Machine-learning estimates, not calculations

compound & symmetry & system & theory & remark & result \\
\hline
Al2O3 & R-3c & Ta migration by the vacancy mechanism, corundum, on Al's site, paired with a vacancy of Al, charge -3 & surrogate HSE06 & - & migration barrier 2.71 eV \\
3C-SiC & - & vacancy-mediated indium diffusion on the carbon sublattice, charge state 0 & estimated HSE06 & - & migration barrier 5.75 eV \\
monoclinic HfO$_{2}$ & P2$_{1}$/c, no. 14 & aluminum substitutional on hafnium paired with a nickel interstitial defect (Al$_\text{Hf}$–Ni$_\text{i}$) & ML-HSE06 & - & binding energy E$_{b}$ (positive means attraction) for (Al$_\text{Hf}$–Ni$_\text{i}$)$^{-}$ from Al$_\text{Hf}^{-}$ + Ni$_\text{i}^{0}$ 0.86 eV \\
diamond cubic Si & Fd-3m, no. 227 & tin at a substitutional site paired with a vanadium interstitial defect & surrogate HSE06 & shallow levels aren't counted & (+/2+) double donor level above the valence band 0.4 eV \\
alpha-quartz SiO2 & P3221 & interstitial Cu next to interstitial Cu & estimated HSE06 & - & binding energy E$_{b}$ (positive means attraction) for E$_{F}$ at the CBM 0.05 eV \\
β-Si$_{3}$N$_{4}$ & - & manganese substitutional on silicon paired with an oxygen interstitial defect (Mn$_\text{Si}$–O$_\text{i}$) & ML-estimated HSE06 & shallow levels aren't counted & (4-/3-) transition level above the valence band 4.31 eV \\